formula, space group, case, method, remark, result
LiYMo6Se8, P1, -, ML-HSE06+D3, -, predicted band gap Eg 1.5 eV
strontium orthotitanate (Sr2TiO4), I4/mmm, interstitial Cl, "an ML model of the study of a defect (r²SCAN, against HSE06's band edges)", further charges may be stable, ΔHf of the defect at EF = E_VBM + Eg/2 in its most favorable growth limit 4.2 eV
melt-quenched amorphous Ge43As4Te53, -, -, ML-DFT-r2SCAN, a learned potential made the glass, static relative permittivity 31
melt-quenched amorphous Sb14Ge11Se75, -, -, ML-DFT-HSE06, a learned potential made the glass, predicted Eg (without band tails) 1.9 eV
KCuGeS3, P222_1, -, ML-DFT-r2SCAN, -, average electron effective mass 0.5 m_e
mullite-type Bi2Al4O9(100) on top of trigonal Te(10-10), -, -, ML-r²SCAN+rVV10 with HSE06 band edges, -, VBO (Bi2Al4O9 relative to Te) -1.7 eV
Gd3Mn3Tl3Pd6Au2, P4/mmm, -, ML-DFT-r2SCAN, -, heat of formation -0.6 eV per atom
K2AgNbY6, P2_1/c, -, ML-DFT-r2SCAN, -, bulk modulus B 25 GPa
Al0.5625Ga0.4375As0.8125Sb0.1875/Al0.9375Ga0.0625As0.8125Sb0.1875 on Al0.5625Ga0.4375P(001), -, -, ML-HSE06 with spin–orbit coupling, this method failed a lab check, CBO (Al0.9375Ga0.0625As0.8125Sb0.1875 relative to Al0.5625Ga0.4375As0.8125Sb0.1875) -0.2 eV
ZrO2(−111) (baddeleyite type) with a Cu3Au(111) overlayer, -, -, ML-r²SCAN+rVV10, this method failed a lab check, work of separation 0.9 J/m2
Sc4Rh5In, P4/mmm, (112) surface, ML-DFT-r2SCAN, -, work function 4.0 eV
zircon-structured YVO4(100) with a Zr(0001) overlayer, -, -, ML-r²SCAN+rVV10 with HSE06 band edges, -, barrier height ΦBn 0.3 eV
bilayer of PdZn2S4, -, -, ML-r²SCAN+rVV10, this method failed a lab check, work of separation 0.42 J/m2
Li6Lu2Be9C3N6, Pc, "(010) surface, from the bulk band edges", ML-DFT-HSE06, -, ionisation energy 3.6 eV
MoGaPd, P-3m1, (10-13) surface, an ML model of the study of adsorption in HSE06+D4 (starting from r²SCAN's structures), -, E_ads(H) from HSE06+D4 -0.8 eV
fcc Ni(100)/cubic Ag3PO4(100), -, -, ML-r²SCAN+rVV10 with HSE06 band edges, this method failed a lab check, barrier height ΦBn 0.3 eV